Machine-learning estimates, not calculations

{"formula": "Pm-3n V3Si(100) on Pnma NiSi(001)", "xc": "ML-r2SCAN+rVV10", "W_sep [J/m^2]": 3.61}
{"formula": "tetragonal CuAlS2 (101) with a hexagonal NbSe2 (0001) overlayer", "xc": "ML-r2SCAN+rVV10", "remark": "this method failed a lab check: work of separation", "W_sep [J/m^2]": 0.35}
{"formula": "tetragonal CdSnP2 (100) with a hexagonal InGaO3 (11-20) overlayer", "xc": "ML-r2SCAN+rVV10", "W_sep [J/m^2]": 1.11}
{"formula": "α-Al (110) with a hexagonal Zr (10-10) overlayer", "xc": "ML-r2SCAN+rVV10", "W_sep [J/m^2]": 3.26}
{"formula": "spinel ZnRh2O4 (100) with a cubic YPt3 (100) overlayer", "xc": "ML-r2SCAN+rVV10", "remark": "this method failed a lab check: work of separation", "W_sep [J/m^2]": 3.76}
{"formula": "P63/mmc Tm(0001) on Pnma Sr2Si(100)", "xc": "ML-r2SCAN+rVV10", "remark": "this method failed a lab check: work of separation", "W_sep [J/m^2]": 1.3}
{"formula": "tetragonal CdZnTe2 (001) [zincblende (100)] with a trigonal CaCd2Sb2 (01-11) overlayer", "xc": "ML-r2SCAN+rVV10", "W_sep [J/m^2]": 0.28}
{"formula": "Pm-3m MgAu(111) on Fm-3m BaO(100)", "xc": "ML-r2SCAN+rVV10", "remark": "this method failed a lab check: work of separation", "W_sep [J/m^2]": 1.11}
{"formula": "Fm-3m PtSn2(110) on Fm-3m Co2MnSi(110)", "xc": "ML-r2SCAN+rVV10", "W_sep [J/m^2]": 2.47}
{"formula": "orthorhombic BaPd (010) with a face-centered cubic Au (100) overlayer", "xc": "ML-r2SCAN+rVV10", "W_sep [J/m^2]": 1.71}
{"formula": "monoclinic AlGa3N4 (010) [wurtzite (11-20)] with a cubic CuCl (100) overlayer", "xc": "ML-r2SCAN+rVV10", "W_sep [J/m^2]": 1.25}
{"formula": "hexagonal Mg (0001) with a cubic NbN (100) overlayer", "xc": "ML-r2SCAN+rVV10", "W_sep [J/m^2]": 1.36}
{"formula": "P6/mmm CoSn(0001) on P63/mmc InSe(0001)", "xc": "ML-r2SCAN+rVV10", "remark": "this method failed a lab check: work of separation", "W_sep [J/m^2]": 1.02}
{"formula": "TiSi (001) (FeB structure)/Au (001) interface", "xc": "ML-r2SCAN+rVV10", "remark": "this method has passed no lab check, and failed one on pairs that react", "W_sep [J/m^2]": 2.73}
{"formula": "rhombohedral NaLuS2 (10-14) with a tetragonal Ti5Se4 (110) overlayer", "xc": "ML-r2SCAN+rVV10", "remark": "this method failed a lab check: work of separation", "W_sep [J/m^2]": 0.52}
{"formula": "cubic ZnS (100) with a cubic Pd3Sn (100) overlayer", "xc": "ML-r2SCAN+rVV10", "remark": "this method failed a lab check: work of separation", "W_sep [J/m^2]": 1.68}
{"formula": "cubic Ir (111) with a cubic SrPd2 (111) overlayer", "xc": "ML-r2SCAN+rVV10", "W_sep [J/m^2]": 3.01}
{"formula": "orthorhombic ZrPtGe (001) with an orthorhombic Pt2Ge3 (001) overlayer", "xc": "ML-r2SCAN+rVV10", "W_sep [J/m^2]": 2.59}
{"formula": "LaOCl (001) (matlockite structure)/Pb (001) interface", "xc": "ML-r2SCAN+rVV10", "remark": "this method failed a lab check: a work of adhesion's change between two substrates", "W_sep [J/m^2]": 0.28}
{"formula": "cubic GaSb (110) with a delafossite PtCoO2 (0001) overlayer", "xc": "ML-r2SCAN+rVV10", "remark": "this method failed a lab check: work of separation", "W_sep [J/m^2]": 3.74}
{"formula": "orthorhombic PdSe2 (001) with a cubic GaAs (100) overlayer", "xc": "ML-r2SCAN+rVV10", "W_sep [J/m^2]": 0.57}
{"formula": "Ru-terminated RuSi (111) (caesium chloride structure)/Fe (110) interface", "xc": "ML-r2SCAN+rVV10", "remark": "this method has passed no lab check, and failed one on pairs that react", "W_sep [J/m^2]": 3.84}
{"formula": "orthorhombic PtGe (101) with an α-Th (111) overlayer", "xc": "ML-r2SCAN+rVV10", "W_sep [J/m^2]": 3.21}
{"formula": "orthorhombic Ag5SbS4 (010) with an orthorhombic PtGe (101) overlayer", "xc": "ML-r2SCAN+rVV10", "remark": "this method failed a lab check: work of separation", "W_sep [J/m^2]": 1.34}